Machine-learning estimates, not calculations

LaB$_{6}$(111)/Zr(10-11) junction
functional: estimated r2SCAN+rVV10
work of separation: 3.18 J/m²

CaS(100)/MgF$_{2}$(100) junction
functional: estimated r2SCAN+rVV10
work of separation: 0.41 J/m²

KDyS$_{2}$(10-14)/BaZrO$_{3}$(100) junction
functional: estimated r2SCAN+rVV10
work of separation: 1.45 J/m²

Os(10-10)/Ba$_{2}$BiSbO$_{6}$(01-12) junction
functional: estimated r2SCAN+rVV10
remark: this method failed a lab check: work of separation
work of separation: 1.3 J/m²

Fm-3m Al(111) on Fm-3m MgSe(100)
functional: estimated r2SCAN+rVV10
remark: this method failed a lab check: work of separation
work of separation: 0.42 J/m²

Al(110)/BiInO$_{3}$(110) junction
functional: estimated r2SCAN+rVV10
remark: this method failed a lab check: work of separation
work of separation: 1.83 J/m²

FePt(100)/Mo$_{2}$B(211) junction
functional: estimated r2SCAN+rVV10
work of separation: 4.83 J/m²

rutile-structured RuO$_{2}$(110)/Mo(110) interface
functional: estimated r2SCAN+rVV10
remark: this method has passed no lab check, and failed one on pairs that react
work of separation: 4 J/m²